monolayer BiOBr on Sb(01-12) / ML-r2SCAN+rVV10 / unrelaxed work of separation: 0.27 J/m²
Y7In3O10Br10 (space group Pm, monoclinic) / ML-r2SCAN / formation energy: -2.71 eV/atom
(01-12) Mo3C2 surface (space group R-3c, rhombohedral) / ML-r2SCAN / work function: 4.11 eV
Sn (101)/1L GeS contact / ML-r2SCAN+rVV10 / unrelaxed work of separation: 0.46 J/m²
Sc4C2SeS (space group Immm, orthorhombic) / ML-r2SCAN / bulk modulus: 126 GPa
Ag3BiSe3 (space group R3c, rhombohedral) / ML-r2SCAN+rVV10 / electron effective mass: 0.42 m_e
CaAl (space group Cmcm, orthorhombic), paired Al-on-Ca and Ca-on-Al antisites, charge: 0 / ML-r2SCAN / energy to exchange two nearby atoms: 2.26 eV
SrSm2O4 (space group Pnma), at 300 K / ML-r2SCAN / isotopically pure lattice thermal conductivity: 2.68 W/(m K)
Pm-3m HoTl(110) on Cmm2 V2MoO8(010) / ML-r2SCAN+rVV10 with HSE06 band edges (remark: this method failed a lab check; 4f levels left out) / electron barrier: -0.23 eV
CoNiIn2 (space group P-3m1) / ML-PBEsol / estimated band gap: 0.00 eV
β-Ga1.5In0.5O3–β-Al0.5In0.25Ga1.25O3 heterointerface, coherently strained to (001)-oriented β-Al1.5In0.25Ga0.25O3 / an ML model of a dielectric-dependent hybrid + SOC (remark: this method failed a lab check) / hole barrier from the first layer into the second: 0.08 eV
Ga0.375Al0.625As–Ga0.3125Al0.6875As heterointerface, coherently strained to (001)-oriented GaAs / ML-HSE06 + SOC (remark: this method failed a lab check) / hole barrier from the first layer into the second: 0.04 eV